Surrogate-model predictions

When tetragonal Pt3Ge(112)/orthorhombic BaSiN2(010) is calculated with estimated r2SCAN+rVV10 (remark: this method failed a lab check: work of separation), the work of separation is 1.48 J/m².

We ran estimated r2SCAN+rVV10 on cubic C(100)/tetragonal CaMoO4(101) and found that its work of separation is 0.63 J/m².